At the ML-r2SCAN meta-GGA level, largely disordered Si on amorphous Al2O3 (remark: a learned potential made the glass) shows an unrelaxed work of separation of 2.0 J/m^2.